* a-Sn0.27As0.07Se0.66: ML-r2SCAN+rVV10 (remark: a learned potential made the glass) density 4.93 g/cm³
* MgNb4O11 (P6322), Mg migration by the interstitial mechanism, charge: 2, path: the easiest: ML-r2SCAN on a learned potential's paths migration barrier 1.37 eV
* a-Sc0.71Hf0.17Y0.12O1.59: ML-r2SCAN+rVV10 (remark: a learned potential made the glass) density 5.15 g/cm³
* amorphous SiO2–HfO2 dielectric stack incorporating a layer of Mo–P–O with cation fractions of 50% Mo and 50% P: ML-r2SCAN (remark: a learned potential made the glass; this method failed a lab check; the HfO2 is largely crystalline) threshold shift -0.358 V